a crystalline TiMg gate electrode on amorphous ZrO2 was studied in ML-r²SCAN (remark: a learned potential made the glass; this method failed a lab check), where its EWF equals 3.56 eV.

The (8-3-52) facet of HgMo6S8 Chevrel phase was studied in ML-r²SCAN, where its work function Φ equals 5.24 eV.

Within an ML model of a dielectric-dependent hybrid + SOC, β-In0.25Ga1.75O3/β-AlGaO3 on β-AlGaO3(010) (remark: this method failed a lab check) is found to have a band offset CBM(β-AlGaO3) − CBM(β-In0.25Ga1.75O3) of 1.46 eV.

Within ML-r²SCAN, Au2Rh3PtGe4 (P-4m2, tetragonal) is found to have a G of 37.8 GPa.